A fitted model's guesses for known or invented materials

crystal  symmetry  functional  remark  result
Ag$_4$Al$_2$In  P3m1, #156  ML-r²SCAN  -  free-carrier plasma frequency 6.59 eV
Bi on AlN(000-1)  -  ML-r2SCAN with HSE06 band edges  this method failed a lab check  E$_c$ − E$_F$ at the interface 3.38 eV